ML estimates for known or invented materials (not simulated directly)

| crystal | symmetry | system | theory | remark | result |
|---|---|---|---|---|---|
| Au6B2F3Pd2 | P-6m2 | - | ML-r2SCAN meta-GGA | - | maximum phonon wavenumber 961 cm-1 |
| Sr3Mg3Ag2Mn | P4 | - | ML-r2SCAN meta-GGA | - | σ_abs/V for a small spherical nanoparticle in water at λ = 700–1350 nm 4.83 μm²/μm³ |
| CaNiIn | P-62m | - | ML-r2SCAN meta-GGA | - | longitudinal sound velocity 4.16 km s⁻¹ |
| Ag6Al6Ga3LaZn6 | Cmmm | - | ML-r2SCAN meta-GGA | - | lowest-energy plasmon 12.4 eV |
| CuAsSe2 | Pm | - | ML-r2SCAN+rVV10 | - | formation enthalpy with spin-orbit coupling -0.12 eV/atom |
| Ag4Mg4Al8Bi15S | P1 | - | ML-HSEsol | - | volume 29.3 Å³ per atom |
| CuO6SbV | P42nm | at 300 K | ML-r2SCAN+U | - | lattice thermal conductivity 6.9 W/m-K |
| melt-quenched amorphous GeSiSe (atomic ratio Ge:Si:Se = 19:48:33) | - | - | ML-r2SCAN+rVV10 | a learned potential made the glass | mean coordination 3.3 |
| Ca3Co3Ga2 | Cmcm | - | ML-r2SCAN meta-GGA | - | unscreened Drude plasma energy 2.51 eV |
| MgGa6Ni6Pt8W | Immm | - | ML-r2SCAN meta-GGA | - | T_lum (film thickness 10 nm) 21.0 % |
| BaSr2 | P-3m1 | - | ML-r2SCAN meta-GGA | - | ε2^inter(0.75 eV) 32.8 |
| CoNiN | F-43m | - | ML-r2SCAN meta-GGA | - | plasmonic quality factor −ε1/ε2 at 633 nm 0.31 |